Sc0.5Cr2.5S4 is associated with an ML-estimated formation enthalpy of -1.14 eV/atom.
We note that Mn2Ge has an ML-estimated formation enthalpy of -0.25 eV per atom.
RT ML-estimated heat of formation of Y6F13 (space group #15): -3.81 eV/atom
# room-temperature ML-estimated formation enthalpy for BaNaGaH6
value = '-0.30 eV per atom'